At the ML-r2SCAN level, monoclinic RhPd4Co7Nb2Mg4Y14 [C2] shows an interband ε2 (0.75 eV) of 47. According to ML-r2SCAN, orthorhombic CuPdHf2 [Amm2] has an elastic constant (C13) of 115 GPa. According to ML-r2SCAN, tetragonal Ru2Ni5Ga2In [P4mm] has an interband ε2 (3 eV) of 12. According to ML-r2SCAN, orthorhombic AuLa3 [Cmcm] has a states at the Fermi level of 1.2 per eV per atom. At the ML-r²SCAN shifted to the HSE06 gap level, monoclinic Mo2ScO7F [P2/c] shows an onset of direct absorption at 1 per μm of 4.4 eV. According to ML-r2SCAN, SrN2AgGa [I4mm] has a volume of 16 Å³ per atom. According to ML-r²SCAN+rVV10 with HSE06 band edges, Mo2N(001) on an AgInS2(110) substrate, fit 2 (remark: this method failed a lab check) has a hole barrier of 1.4 eV. At the ML-r2SCAN level, tetragonal In5Mg4Ir [P4/mmm] shows a reflectance (450 nm) of 73 %. At the ML-r²SCAN+SOC level, KCuHfSe2S [Cmcm] shows a valence spin splitting of 0.0 meV. At the ML-r2SCAN level, orthorhombic Au2Ag5In3Ba [Cmmm] shows a plasmonic quality −ε1/ε2 at 633 nm of 1.0. At the ML-r2SCAN level, Ba4InSi7As3N10 [P63/m] shows a hole mass (along c) of 0.7 m_e. At the ML-HSE06 level, tetragonal CdBi4Te8Pb [I4_1/amd] shows a predicted least direct gap with spin-orbit coupling of 0.3 eV. At the ML-r2SCAN level, tetragonal Pt2CaGe2 [I4/mmm] shows an elastic constant (C66) of 1 GPa. According to ML-r²SCAN with HSE06 band edges, F on S's site in KNa2Y3Si3S12 [P21] (in the growth that favours it most) (remark: further charges may be stable) has a formation energy with Fermi level at valence band top (charge 0) of 2.0 eV. According to ML-r²SCAN+rVV10, hexagonal Sr3Sb2P [P-62m] has an elastic constant (C13) of 20 GPa. According to ML-r²SCAN+rVV10, trigonal MgCsSbBr6 [P312] has a hole mass (in the ab plane) of 11 m_e. According to ML-r2SCAN, tetragonal Hg5PdPr [P4/mmm] has a mean interband ε2 from 800 to 2500 nm of 41. According to ML-HSE06, monoclinic Hg2SmSr2SbO8 [C2/c] (remark: 4f levels left out) has a predicted least direct gap of 3.3 eV. At the ML-r2SCAN level, hexagonal Sn2Zr [P6_3/mmc] shows an interband ε2 (0.75 eV) of 40. At the ML-r2SCAN level, orthorhombic GdAsS [Pnma] shows a states at Fermi level of 0.011 per eV per atom. At the ML-r2SCAN level, cubic Hf5Pd5B2 [F-43m] shows an elastic constant (C44) of 63 GPa. At the ML-r²SCAN with HSE06 band edges level, a Pd2B contact to AlN(000-1) (remark: this method failed a lab check) shows a hole barrier of 3.2 eV. According to ML-r2SCAN, Ca2Rh4ZnSn3 [I4/mmm] has a unscreened plasma energy of free electrons of 3.8 eV. According to ML-r2SCAN, Sr3Hf2TiO9 [P-3m1] has a cohesive energy with spin-orbit coupling of 6.8 eV/atom.